Predictions of a model fitted to DFT:

Within ML-r2SCAN+rVV10, the (110) surface of La2Te3 (Imm2) is found to have a surface energy σ of 0.55 J/m^2.